# Neural-network predictions for real and hypothetical materials (not first-principles results)

| crystal | symmetry | system | theory | remark | result |
|---|---|---|---|---|---|
| LiMgInF6 | P321 | - | ML-DFT-r2SCAN | - | modulus of rigidity 39.1 GPa |
| ScGa(BO3)2 | R-3 | (11-20) surface, from the bulk band edges | ML-DFT-r2SCAN | - | ionisation energy 8.16 eV |
| Ba2ScCu5S6 | C2/m | (10-1) slab, from the bulk band edges | ML-DFT-r2SCAN | - | ionisation energy 4.02 eV |
| junction between Ga0.1875Al0.8125P and GaP grown on Al0.375Ga0.625As0.75P0.25(110) | - | - | ML-HSE06 + SOC | this method failed a lab check | VBO (Al0.8125Ga0.1875P relative to GaP) -0.49 eV |